Estimates, from a fitted model

# ML-estimated indentation hardness [GPa]; ML-estimated Debye temperature [K]; ML-estimated bulk modulus B [GPa]; ML-estimated Young's modulus [GPa]; ML-estimated heat of formation [eV/atom]
cubic CrMgCu2 (Fm-3m, #225): 2.6 323 90 109 0.00
cubic InHgAgS3 (F-43m, #216): 1.2 173 53 41.7 -0.42
tetragonal Fe0.97Sb1.99As0.006P0.014O4 (P4_2/mbc, #135): 2.6 261 48.1 51 -1.48
gadolinium oxyorthosilicate: 7.5 408 116 147 -3.66
Sr0.98K0.02Cu2O2: 3.2 288 81 73 -1.57
orthorhombic TbSm2SbO7 (Cmcm, #63): 10 454 163 212 -3.25
ErSn0.5Ge1.5: 2.8 265 76 109 -0.66
tetragonal Ta5Au4 (P4_12_12, #92): 4.5 255 205 214 -0.15
monoclinic Tl3InSn2S8 (C2/m, #12): 0.9 176 25.1 36.5 -0.51
BTiRh: 15 513 239 300 -0.83
Sc3Re2Ge3: 8 343 135 192 -0.72
Mg2Ir3: 6.2 294 187 202 -0.30
CdSi2Ir2: 9 301 177 206 -0.51
YNi1.6Ga3.4: 6.5 369 109 153 -0.60
Ho0.85Rh0.15Sb: 3.9 233 73 99 -1.11
CoFe0.25Ge: 7.5 388 165 195 -0.18
CrMnFeMgNi: 3.5 386 109 146 -0.05
Co1.83Cr0.17FeGe: 6.1 414 207 196 -0.20
BaLi4Gd2Te6: 1.7 196 31.8 46.9 -1.44
GeInW: 5.7 315 139 205 0.06
Ta6Be7: 12 424 190 304 -0.19
SrDyAgS3: 2.2 263 60 80 -1.84
AuSi2: 6.9 321 113 129 -0.03
monoclinic Ir6Si5 (C2/c, #15): 13 326 241 278 -0.64
Cr0.6Ru0.4: 5.9 457 232 253 0.03
monoclinic CaMg(GeO3)2 (C2/c, #15): 7.0 514 106 149 -2.59
Zr2B (I4/mcm): 11 421 135 197 -0.56
Ta0.9Re0.1: 4.2 274 216 226 -0.10
Ti1.0584I0.0216Nb0.9Cr4.02: 9 478 203 214 -0.05
HoVN4: 13 531 185 249 -0.96
Zn2.99Er0.01Sb1.5Bi0.5: 1.4 188 53 45.8 -0.10
CrInCoPt (F-43m): 4.0 245 170 136 -0.22